Estimates from a network trained on simulations for materials that may not exist (not first-principles results).

* BiAsTe3 in P21/m: ML-r2SCAN + SOC valence-band spin splitting 0.00 meV
* orthorhombic Na₂TiTe₃ in Fddd, No. 70: ML-r2SCAN + SOC valence-band spin splitting 0.00 meV
* rhombohedral TlPS₂ in R3̄, No. 148: ML-r2SCAN + SOC valence-band spin splitting 0.00 meV
* Rb2CaCd2Te4 in C2/m: ML-r2SCAN + SOC valence-band spin splitting 0.00 meV
* triclinic K₂Hf₃Ta₆TeO₂₄ in P1̄, No. 2: ML-r2SCAN + SOC valence-band spin splitting 0.00 meV
* monoclinic La₃Sc₃Ga₁₀Te₂S₂₀ in P2₁, No. 4: ML-r2SCAN + SOC valence-band spin splitting 0.04 meV
* orthorhombic BaSrZnAsP in Cmc2₁, No. 36: ML-r2SCAN + SOC valence-band spin splitting 2.56 meV
* PbHgIn2I4 in C2/m: ML-r2SCAN + SOC valence-band spin splitting 0.00 meV
* triclinic Si₃H₁₀Cl₅Mg₂N in P1̄, No. 2: ML-r2SCAN + SOC valence-band spin splitting 0.00 meV
* orthorhombic CsRbIrTe₂ in Imm2, No. 44: ML-r2SCAN + SOC valence-band spin splitting 11.53 meV
* (NH4)2Si7O15 in C2/c: ML-r2SCAN + SOC valence-band spin splitting 0.00 meV
* Cs3PaF8 in I-42m: ML-r2SCAN + SOC valence-band spin splitting 1.30 meV